Values estimated by a neural network (not calculations).

[an ML model of the study of adsorption in HSE06 (starting from r2SCAN's structures)] Zr2Ni6Ga [P-3m1], (01-15) surface: HSE06 ΔE_ads(F) = -1.7 eV
[ML-r2SCAN meta-GGA] a-SiO2/(Lu,Tc)Ox/a-HfO2 (Lu:Tc = 75:25 in the interlayer) (remark: a learned potential made the glass; this method failed a lab check; the HfO2 is largely crystalline): change in threshold voltage = -0.22 V
[ML-HSE06 hybrid DFT] NaAt·2H2O [P-1]: estimated VBM–CBM gap = 3.9 eV
[ML-r2SCAN meta-GGA] Rh-doped Co at 550 K: segregation free energy at grain boundaries (ΔF_seg) = -0.2 eV
[an ML model of a learned potential] amorphous Sb15Se46Te39: volumetric mass density = 5.3 g cm⁻³
[an ML model of the study of adsorption in HSE06 (starting from r2SCAN's structures)] WTe3O12 [P-1], (110) surface: HSE06 ΔE_ads(Cl) = 0.3 eV
[ML-r2SCAN meta-GGA] Ti3B4 [P-4m2], (110) surface: electron work function = 4.1 eV
[ML-r2SCAN with HSE06 band edges] Rh2Ge/SiGe(110) interface (remark: this method failed a lab check): Schottky barrier to the conduction band = 0.8 eV